A fitted model's guesses for possibly hypothetical materials:

ML-r2SCAN predicts that Sr5Cu4 in P6_3/mcm has an ω_p of 2.52 eV.
ML-HSE06+SOC predicts that Ge/In0.1875Al0.8125As0.9375Sb0.0625 on GaSb(001) (remark: this method failed a lab check) has a valence band offset E_v(first layer) − E_v(second layer) of 0.88 eV.
ML-r2SCAN predicts that a Ca2CrIr3(11-20) slab in P-3m1 has a WF of 3.37 eV.
ML-HSE06 gives Ca4P2Se in I4/mmm an optical permittivity ε_opt of 6.47.